Surrogate-model predictions

At the surrogate r²SCAN+rVV10 level, barium carbonate (001) covered by tungsten disilicide (101) (remark: this method failed a lab check: work of separation) shows a work of separation W$_{sep}$ of 0.38 J/m^2. At the surrogate r²SCAN+rVV10 level, KNdS$_{2}$(10-14) covered by Nb$_{3}$Au(110) (remark: this method failed a lab check: work of separation) shows a work of separation W$_{sep}$ of 1.59 J/m^2. According to surrogate r²SCAN+rVV10, ScPd$_{3}$(111) covered by dysprosium dihydride (111) has a work of separation W$_{sep}$ of 2.4 J/m^2. According to surrogate r²SCAN+rVV10, Im-3m Nb(110) on Pm-3m TmMg(100) has a work of separation W$_{sep}$ of 2.88 J/m^2. According to surrogate r²SCAN+rVV10, Fd-3m LuRh2(111) on P-3m1 NiTe2(0001) has a work of separation W$_{sep}$ of 2.29 J/m^2. According to surrogate r²SCAN+rVV10, MgPd(110) covered by niobium tetratelluride (110) has a work of separation W$_{sep}$ of 1.11 J/m^2. At the surrogate r²SCAN+rVV10 level, I4/mmm TiAl3(001) on Fm-3m MnS(100) (remark: this method failed a lab check: work of separation) shows a work of separation W$_{sep}$ of 2.14 J/m^2. According to surrogate r²SCAN+rVV10, ditungsten carbide (101) covered by VTc(111) has a work of separation W$_{sep}$ of 5.53 J/m^2. According to surrogate r²SCAN+rVV10, magnesium germanium phosphide (100) covered by Ti$_{3}$AlC(111) (remark: this method failed a lab check: work of separation) has a work of separation W$_{sep}$ of 3.01 J/m^2. According to surrogate r²SCAN+rVV10, calcium(111) on a Mo-ended dimolybdenum boride (001) substrate (remark: this method has passed no lab check, and failed one on pairs that react) has a work of separation W$_{sep}$ of 2.26 J/m^2. At the surrogate r²SCAN+rVV10 level, indium arsenide (110) covered by pentamolybdenum trisilicide (110) (remark: this method failed a lab check: work of separation) shows a work of separation W$_{sep}$ of 2.23 J/m^2. According to surrogate r²SCAN+rVV10, Ta$_{3}$B$_{2}$(111) covered by YZn(100) has a work of separation W$_{sep}$ of 3.55 J/m^2. At the surrogate r²SCAN+rVV10 level, TiPtSn(100) covered by titanium nitride (100) (remark: this method failed a lab check: work of separation) shows a work of separation W$_{sep}$ of 1.67 J/m^2. At the surrogate r²SCAN+rVV10 level, I41/amd MoB(001) on P4/nmm SrHCl(001) (remark: this method failed a lab check: work of separation) shows a work of separation W$_{sep}$ of 0.41 J/m^2. According to surrogate r²SCAN+rVV10, Ccce AuSn4(010) on Pm-3m LaSn3(100) has a work of separation W$_{sep}$ of 1.38 J/m^2. At the surrogate r²SCAN+rVV10 level, ruthenium monosilicide (100) covered by thorium(100) (remark: this method failed a lab check: work of separation) shows a work of separation W$_{sep}$ of 3.74 J/m^2.